In0.0625Al0.9375Sb/Al0.0625Ga0.9375Sb on InAs(110)
functional: ML-HSE06 + spin-orbit coupling
remark: this method failed a lab check
hole barrier from the first layer into the second: -0.34 eV

GaAs/AlP0.5As0.5 interface, strained to In0.0625Al0.9375P (001)
functional: ML-HSE06 + spin-orbit coupling
remark: this method failed a lab check
hole barrier from the first layer into the second: 0.93 eV

Hg0.3125Zn0.6875S0.1875Se0.8125/Ga0.6875In0.3125P interface, strained to InP (001)
functional: ML-HSE06 + spin-orbit coupling
remark: this method failed a lab check
hole barrier from the first layer into the second: -0.36 eV

Al0.3125In0.6875P/In0.5Ga0.5As0.6875P0.3125 interface, strained to GaAs (110)
functional: ML-HSE06 + spin-orbit coupling
remark: this method failed a lab check
hole barrier from the first layer into the second: -0.56 eV

Ga0.6875In0.3125As/Ge interface, strained to In0.25Ga0.75As (001)
functional: ML-HSE06 + spin-orbit coupling
remark: this method failed a lab check
hole barrier from the first layer into the second: -0.54 eV

In0.6875Al0.3125As0.1875P0.8125/In0.3125Al0.6875As0.9375P0.0625 on GaP(001)
functional: ML-HSE06 + spin-orbit coupling
remark: this method failed a lab check
hole barrier from the first layer into the second: -0.17 eV

InAs/In0.5Ga0.5As on InAs(001)
functional: ML-HSE06 + spin-orbit coupling
remark: this method failed a lab check
hole barrier from the first layer into the second: -0.16 eV

In0.1875Al0.8125As0.6875P0.3125/GaP interface, strained to GaAs (110)
functional: ML-HSE06 + spin-orbit coupling
remark: this method failed a lab check
hole barrier from the first layer into the second: -0.20 eV

Cd0.9375Zn0.0625Te/InSb interface, strained to In0.3125Ga0.6875Sb (001)
functional: ML-HSE06 + spin-orbit coupling
remark: this method failed a lab check
hole barrier from the first layer into the second: -0.76 eV

Ga0.75In0.25P/Ge0.53125Si0.46875 interface, strained to AlAs0.75P0.25 (110)
functional: ML-HSE06 + spin-orbit coupling
remark: this method failed a lab check
hole barrier from the first layer into the second: -0.63 eV

In0.0625Al0.4375Ga0.5N/Ga0.6875Al0.3125N interface, strained to GaN (0001)
functional: ML-HSE06 + spin-orbit coupling
remark: this method failed a lab check
hole barrier from the first layer into the second: -0.01 eV

Al0.75In0.25As/InP interface, strained to GaAs (001)
functional: ML-HSE06 + spin-orbit coupling
remark: this method failed a lab check
hole barrier from the first layer into the second: 0.01 eV

GaAs/InP0.625As0.375 interface, strained to GaAs0.5P0.5 (001)
functional: ML-HSE06 + spin-orbit coupling
remark: this method failed a lab check
hole barrier from the first layer into the second: 0.00 eV

Ga0.8125In0.1875Sb/In0.625Al0.3125Ga0.0625As interface, strained to InAs0.6875Sb0.3125 (001)
functional: ML-HSE06 + spin-orbit coupling
remark: this method failed a lab check
hole barrier from the first layer into the second: 0.51 eV

In0.3125Al0.625Ga0.0625As/In0.5625Al0.375Ga0.0625As interface, strained to AlP (110)
functional: ML-HSE06 + spin-orbit coupling
remark: this method failed a lab check
hole barrier from the first layer into the second: -0.19 eV

Ga0.8125Al0.1875N/Ga0.875In0.125N interface, strained to In0.0625Ga0.9375N (0001)
functional: ML-HSE06 + spin-orbit coupling
remark: this method failed a lab check
hole barrier from the first layer into the second: -0.24 eV

Ge/Al0.125Ga0.875As on GaAs(001)
functional: ML-HSE06 + spin-orbit coupling
remark: this method failed a lab check
hole barrier from the first layer into the second: 0.65 eV

MgS/GaAs0.75Sb0.25 on GaAs(001)
functional: ML-HSE06 + spin-orbit coupling
remark: this method failed a lab check
hole barrier from the first layer into the second: -2.49 eV

Si0.53125Ge0.40625Sn0.0625/Ge0.5Si0.5 interface, strained to Si0.75Ge0.25 (001)
functional: ML-HSE06 + spin-orbit coupling
remark: this method failed a lab check
hole barrier from the first layer into the second: 0.13 eV

Ga0.5In0.5P/Ga0.5625In0.4375P interface, strained to In0.25Ga0.75As (001)
functional: ML-HSE06 + spin-orbit coupling
remark: this method failed a lab check
hole barrier from the first layer into the second: -0.03 eV

Cd0.875Hg0.125Te/CdTe interface, strained to CdTe (110)
functional: ML-HSE06 + spin-orbit coupling
remark: this method failed a lab check
hole barrier from the first layer into the second: 0.07 eV

Ga0.9375Al0.0625Sb/GaSb interface, strained to In0.125Ga0.875Sb (001)
functional: ML-HSE06 + spin-orbit coupling
remark: this method failed a lab check
hole barrier from the first layer into the second: -0.03 eV

GaAs/GaP0.5625As0.4375 interface, strained to InP (001)
functional: ML-HSE06 + spin-orbit coupling
remark: this method failed a lab check
hole barrier from the first layer into the second: 0.11 eV

Ga0.8125In0.1875As/GaSb0.5As0.5 interface, strained to GaAs (001)
functional: ML-HSE06 + spin-orbit coupling
remark: this method failed a lab check
hole barrier from the first layer into the second: -0.56 eV

Al0.3125In0.6875P/Ga0.0625Al0.9375As interface, strained to InP (110)
functional: ML-HSE06 + spin-orbit coupling
remark: this method failed a lab check
hole barrier from the first layer into the second: -0.17 eV

In0.3125Al0.6875As0.25P0.75/Ge interface, strained to Ge (110)
functional: ML-HSE06 + spin-orbit coupling
remark: this method failed a lab check
hole barrier from the first layer into the second: -1.31 eV

Ge0.03125Si0.96875/Ge0.59375Si0.40625 interface, strained to Si (110)
functional: ML-HSE06 + spin-orbit coupling
remark: this method failed a lab check
hole barrier from the first layer into the second: -0.61 eV

Al0.875Ga0.125P/Hg0.0625Zn0.9375Se on Al0.3125Ga0.6875As(001)
functional: ML-HSE06 + spin-orbit coupling
remark: this method failed a lab check
hole barrier from the first layer into the second: 0.05 eV

MgS/ZnTe0.5625S0.4375 interface, strained to GaSb (110)
functional: ML-HSE06 + spin-orbit coupling
remark: this method failed a lab check
hole barrier from the first layer into the second: -1.80 eV

Cd0.5Zn0.5Se/MgTe0.5625S0.4375 interface, strained to In0.1875Ga0.8125Sb (001)
functional: ML-HSE06 + spin-orbit coupling
remark: this method failed a lab check
hole barrier from the first layer into the second: 0.17 eV

In0.5625Ga0.4375As0.0625Sb0.9375/GaSb0.9375As0.0625 interface, strained to GaSb (001)
functional: ML-HSE06 + spin-orbit coupling
remark: this method failed a lab check
hole barrier from the first layer into the second: 0.15 eV

GaSb0.5As0.5/Cd0.375Zn0.625S interface, strained to In0.625Al0.375As (001)
functional: ML-HSE06 + spin-orbit coupling
remark: this method failed a lab check
hole barrier from the first layer into the second: 1.54 eV